Na4Ce3NpSe8 (R-3m); ML-r2SCAN shifted to the HSE06 gap; refractive index along the c axis at 589 nm: 2.3